Estimates from a network trained on simulations for possibly hypothetical materials (not simulated directly):

monoclinic Ga2 Se3 (space group Cc), gallium-site magnesium; ML-HSE06 hybrid DFT (remark: further charges may be stable); (0/−) charge transition level above the VBM: 0.35 eV
triclinic Cu1 La3 O6 (space group P$\bar{1}$), vacancy on the lanthanum sublattice; ML-r²SCAN with HSE06 band edges (remark: further charges may be stable); (0/−) charge transition level above the VBM: 1.14 eV
cubic Se1 Zn1 (space group F$\bar{4}$3m), selenium antisite on the zinc site; ML-r²SCAN+rVV10 with HSE06 band edges (remark: further charges may be stable); (0/−) charge transition level above the VBM: 1.86 eV
tetragonal Li2 O1 (space group P4$_3$2$_1$2), vacancy on the lithium sublattice; ML-HSE06 hybrid DFT (remark: further charges may be stable); (0/−) charge transition level above the VBM: 0.83 eV
cubic Ru1 Sb1 Ta1 (space group F$\bar{4}$3m), antimony-site nitrogen; ML-r²SCAN with HSE06 band edges (remark: further charges may be stable); (0/−) charge transition level above the VBM: 0.69 eV
monoclinic Cu2 S2 Si1 Te2 Zn1 (space group C2), sulfur-site nitrogen; ML-r²SCAN with HSE06 band edges (remark: further charges may be stable); (0/−) charge transition level above the VBM: 0.15 eV
monoclinic B4 Ba1 Bi2 O10 (space group P2$_1$/c), bismuth-site lead; ML-r²SCAN with HSE06 band edges (remark: further charges may be stable); (0/−) charge transition level above the VBM: 1.34 eV
monoclinic C$_9$H$_7$ClO$_4$Zn (space group C2/c), vacancy on the oxygen sublattice; ML-HSE06 hybrid DFT (remark: further charges may be stable); (0/−) charge transition level above the VBM: 4.13 eV
monoclinic Ga1 O4 Ta1 (space group P2/c), gallium-site magnesium; ML-r²SCAN with HSE06 band edges (remark: further charges may be stable); (0/−) charge transition level above the VBM: 0.95 eV
hexagonal Mo1 Nb2 Te4 (space group P6$_3$/m), niobium-site vanadium; ML-HSE06 hybrid DFT (remark: further charges may be stable); (0/−) charge transition level above the VBM: 0.26 eV
tetragonal Ba1 Cu1 In1 Mg1 Se4 (space group I$\bar{4}$), vacancy on the indium sublattice; ML-r²SCAN with HSE06 band edges (remark: further charges may be stable); (0/−) charge transition level above the VBM: 0.46 eV
BaSr2AlO4F (space group I4/mcm), Mg on Al's site; ML-HSE06 hybrid DFT (remark: further charges may be stable); (0/−) charge transition level above the VBM: 0.84 eV
tetragonal As4 Mg2 Si1 Sn1 (space group I$\bar{4}$), silicon-site phosphorus; ML-HSE06 hybrid DFT (remark: further charges may be stable); (0/−) charge transition level above the VBM: 1.67 eV
orthorhombic Ag2 Cd1 S4 Si1 (space group Pmn2$_1$), vacancy on the sulfur sublattice; ML-r²SCAN with HSE06 band edges (remark: further charges may be stable); (0/−) charge transition level above the VBM: 1.90 eV
HfSiO4 (space group I41/amd), W on Hf's site; ML-PBE0 (remark: further charges may be stable); (0/−) charge transition level above the VBM: 5.75 eV
CaTaF7 (space group I4mm), interstitial F; ML-r²SCAN with HSE06 band edges (remark: further charges may be stable); (0/−) charge transition level above the VBM: 2.42 eV